Estimates for ideal, clean interfaces

{"formula": "AgMg(110) on B2O3(01−11) (trigonal boria structure)", "xc": "ML-predicted r2SCAN+rVV10", "remark": "this method failed a lab check: a work of adhesion's change between two substrates", "interfacial work of separation [J/m2]": 0.46}
{"formula": "cubic ScPt(111) deposited on A15 W(111)", "xc": "ML-predicted r2SCAN+rVV10", "interfacial work of separation [J/m2]": 4.09}
{"formula": "P63/mmc Cr2AlC(0001) on R-3 ZnGeO3(0001)", "xc": "ML-predicted r2SCAN+rVV10", "remark": "this method failed a lab check: work of separation", "interfacial work of separation [J/m2]": 2.42}
{"formula": "cubic PbS(111) deposited on cubic GaSb(111)A", "xc": "ML-predicted r2SCAN+rVV10", "interfacial work of separation [J/m2]": 0.65}
{"formula": "body-centered cubic W(110) deposited on hexagonal AuSn(0001)", "xc": "ML-predicted r2SCAN+rVV10", "interfacial work of separation [J/m2]": 3.36}
{"formula": "Ag(001) on N-ended Ta2N(0001) (ε-Fe2N structure)", "xc": "ML-predicted r2SCAN+rVV10", "remark": "this method has passed no lab check, and failed one on pairs that react", "interfacial work of separation [J/m2]": 1.38}
{"formula": "tetragonal Dy2O2Te(102) deposited on cubic ZnS(100)", "xc": "ML-predicted r2SCAN+rVV10", "interfacial work of separation [J/m2]": 0.91}
{"formula": "diamond-structured C(001) with a Pt(001) overlayer", "xc": "ML-predicted r2SCAN+rVV10", "remark": "this method failed its lab check", "interfacial work of separation [J/m2]": 3.65}
{"formula": "Cmce CoGe2(110) on F-43m AlSb(110)", "xc": "ML-predicted r2SCAN+rVV10", "remark": "this method failed a lab check: work of separation", "interfacial work of separation [J/m2]": 1.65}
{"formula": "P63/mmc WS2(0001) on R-3m Sr3V2O8(0001)", "xc": "ML-predicted r2SCAN+rVV10", "interfacial work of separation [J/m2]": 0.37}
{"formula": "β-DyH2(111) deposited on hexagonal K3As(0001)", "xc": "ML-predicted r2SCAN+rVV10", "remark": "this method failed a lab check: work of separation", "interfacial work of separation [J/m2]": 0.43}
{"formula": "hexagonal Ti(10-11) deposited on tetragonal Zr3Si(100)", "xc": "ML-predicted r2SCAN+rVV10", "interfacial work of separation [J/m2]": 3.83}